Estimates, from a fitted model

For each compound: ML-estimated energy gap [eV]; ML-estimated energy of formation [eV/atom]; ML-estimated atomic volume Ω [Å³]; ML-estimated thermal conductivity [W/(m K)]
ZnSc2S1.3Se2.7 is 1.6 -1.67 22.6 2.46
Y4InSbS9 is 2.0 -1.72 22.4 0.84
As3O4 is 3.9 -1.34 16.25 2.58
H9ZrN7Cl2 is 4.5 -0.32 10.80 1.75
Ba3Sc2Pb5O11 is 2.9 -2.32 17.89 1.19
Be(FeO2)2 is 2.0 -2.08 9.59 9.9
BaTiS0.12O2.88 is 3.0 -3.40 13.21 3.05
KCu3O2 is 2.1 -0.85 17.75 1.56
Sn0.25Ge0.75Se is 1.0 -0.33 24.2 0.84
Sr3Tl3Fe2Se4Cl6 is 1.7 -1.57 27.5 0.86
Cu3NiHg3Te3Cl5 is 1.4 -0.55 24.5 0.54
Co1.5Cr0.5O6Re is 1.7 -1.63 11.63 2.85
SrMn0.05Zn0.95O2 is 3.4 -2.43 14.15 2.54
Sn0.77Ca0.23S is 1.2 -0.91 24.2 0.91
CrH15O14Cl2 is 3.7 -0.79 9.97 1.43
CsMnYSe3 is 2.0 -1.63 30.7 0.99